Surrogate-model predictions for known or invented materials (not simulated directly):

ML-r2SCAN+rVV10 with HSE06 band edges gives the rhombohedral MgTiO3 (01-12)/cubic MgSe (100) interface a valence band lineup (film measured from the substrate) of -2.95 eV.

ML-r2SCAN+rVV10 with HSE06 band edges gives the trigonal GeO2 (10-10)/hexagonal GaN (11-20) interface, fit 2 a valence band lineup (film measured from the substrate) of -1.92 eV.